# Machine-learning estimates for real and hypothetical materials (not calculations)

Compound	Symmetry	Theory	Remark	Result
TiV7Ga3CuO25	Pmn21	ML-r2SCAN+U	-	energy of formation -2.29 eV/atom
amorphous Se68Ti17Y15 oxide	-	ML-DFT (r2SCAN)	a learned potential made the glass	formation energy -2.01 eV/atom
Mg23Sc6Mn2Si4C	P4/mmm	ML-DFT (r2SCAN)	-	plasma frequency 2.65 eV
melt-quenched amorphous Si0.67Zn0.23Sr0.1O1.67	-	ML-r2SCAN+rVV10	a learned potential made the glass	formation energy -2.77 eV/atom